Properties predicted by machine learning for known or invented materials (not first-principles results).

## Ti$_{5}$Si$_{4}$(001) on NdGa$_{2}$(10-12)
ML-r2SCAN+rVV10 results
remark: this method failed a lab check
work of separation: 2.82 J m⁻²

## LaRh$_{2}$(110) on cubic SrZrO$_{3}$(110)
ML-r2SCAN+rVV10 results
remark: this method failed a lab check
work of separation: 1.97 J m⁻²

## Ca$_{4}$Bi$_{2}$O(001) on TiS$_{2}$(0001)
ML-r2SCAN+rVV10 results
remark: this method failed a lab check
work of separation: 0.76 J m⁻²

## ScAl$_{3}$(100) on hexagonal Co(10-11)
ML-r2SCAN+rVV10 results
remark: this method failed a lab check
work of separation: 3.86 J m⁻²

## VNi$_{3}$(001) on NbTe$_{4}$(100)
ML-r2SCAN+rVV10 results
remark: this method failed a lab check
work of separation: 2.19 J m⁻²

## PtSn$_{2}$(111) on Sr$_{3}$P$_{4}$(110)
ML-r2SCAN+rVV10 results
remark: this method failed a lab check
work of separation: 0.87 J m⁻²

## YNbO$_{4}$(22-1) on Ba$_{2}$CaWO$_{6}$(101)
ML-r2SCAN+rVV10 results
remark: this method failed a lab check
work of separation: 1.28 J m⁻²

## cubic ZnS(110) on Ca$_{3}$VN$_{3}$(100)
ML-r2SCAN+rVV10 results
remark: this method failed a lab check
work of separation: 0.95 J m⁻²

## CaF$_{2}$(110) on CuGaO$_{2}$(01-12)
ML-r2SCAN+rVV10 results
remark: this method failed a lab check
work of separation: 0.73 J m⁻²

## Fm-3m Ag(111) on R32 Ni3Se2(10-11)
ML-r2SCAN+rVV10 results
remark: this method failed a lab check
work of separation: 1.34 J m⁻²

## Co$_{2}$FeAl(111) on Ca$_{4}$Sb$_{2}$O(001)
ML-r2SCAN+rVV10 results
remark: this method failed a lab check
work of separation: 1.80 J m⁻²

## I41/amd BaCu2O2(001) on I-4 ZnAl2Se4(100)
ML-r2SCAN+rVV10 results
remark: this method failed a lab check
work of separation: 0.49 J m⁻²

## MgBe$_{2}$N$_{2}$(0001) on BaZrO$_{3}$(100)
ML-r2SCAN+rVV10 results
remark: this method failed a lab check
work of separation: 1.50 J m⁻²

## NaCl(100) on CuAl$_{2}$(101), coincidence cell 2
ML-r2SCAN+rVV10 results
remark: this method failed a lab check
work of separation: 0.33 J m⁻²

## ZrTe$_{2}$(0001) on tetragonal ZrO$_{2}$(001)
ML-r2SCAN+rVV10 results
remark: this method failed a lab check
work of separation: 0.31 J m⁻²

## Bi$_{2}$GeTe$_{4}$(0001) on bcc W(110)
ML-r2SCAN+rVV10 results
remark: this method failed a lab check
work of separation: 1.96 J m⁻²

## BaO(100) on orthorhombic BaTiO$_{3}$(010)
ML-r2SCAN+rVV10 results
remark: this method failed a lab check
work of separation: 0.60 J m⁻²

## V(110) on LaSeF(10-10)
ML-r2SCAN+rVV10 results
remark: this method failed a lab check
work of separation: 1.42 J m⁻²

## Fm-3m Ag(100) on R-3m Ba3V2O8(0001)
ML-r2SCAN+rVV10 results
remark: this method failed a lab check
work of separation: 0.44 J m⁻²

## TiAl(001) on NiGe(001)
ML-r2SCAN+rVV10 results
remark: this method failed a lab check
work of separation: 4.01 J m⁻²

## La$_{2}$O$_{2}$S(0001) on bcc W(100), coincidence cell 3
ML-r2SCAN+rVV10 results
remark: this method failed a lab check
work of separation: 2.34 J m⁻²

## Cmme Pb2OClF(010) on Pnma NiSi(111), fit 2
ML-r2SCAN+rVV10 results
remark: this method failed a lab check
work of separation: 0.79 J m⁻²

## Ru$_{2}$Si(010) on InP(110)
ML-r2SCAN+rVV10 results
remark: this method failed a lab check
work of separation: 2.52 J m⁻²

## Ir(111) on AgScO$_{2}$(0001)
ML-r2SCAN+rVV10 results
remark: this method failed a lab check
work of separation: 1.68 J m⁻²

## ZrAl$_{3}$(001) on Co$_{2}$MnSi(110)
ML-r2SCAN+rVV10 results
remark: this method failed a lab check
work of separation: 3.66 J m⁻²

## Pnma Nb2C(011) on Cmcm ScGe(010)
ML-r2SCAN+rVV10 results
remark: this method failed a lab check
work of separation: 2.85 J m⁻²

## AlInN$_{2}$(100) [wurtzite (11-20)] on SrTiO$_{3}$(110)
ML-r2SCAN+rVV10 results
remark: this method failed a lab check
work of separation: 1.85 J m⁻²

## WS$_{2}$(0001) on CaZn$_{2}$As$_{2}$(0001)
ML-r2SCAN+rVV10 results
remark: this method failed a lab check
work of separation: 0.40 J m⁻²

## Cu$_{2}$SnTe$_{3}$(121) on Mg$_{2}$GeO$_{4}$(111)
ML-r2SCAN+rVV10 results
remark: this method failed a lab check
work of separation: 1.35 J m⁻²

## CsF(110) on TiCoSb(110), coincidence cell 3
ML-r2SCAN+rVV10 results
remark: this method failed a lab check
work of separation: 0.99 J m⁻²

## P63/mmc Ta4AlC3(0001) on C2/m PaOBr3(10-1)
ML-r2SCAN+rVV10 results
remark: this method failed a lab check
work of separation: 1.29 J m⁻²

## YSe(100) on GaF$_{3}$(10-14)
ML-r2SCAN+rVV10 results
remark: this method failed a lab check
work of separation: 1.97 J m⁻²